# Output of a DFT surrogate for materials that may not exist

Task: estimate the ML-r2SCAN+rVV10 result for a stack of two IrFeSe4 monolayers (remark: this method failed a lab check).
Answer: separation work 0.521 J m⁻²

Task: estimate the ML-r2SCAN meta-GGA result for Pd and Si on each other's sites in Ca3Si4Pd12W (P4/nmm) (charge: 0).
Answer: swap energy ΔE_swap for two nearby atoms 1.77 eV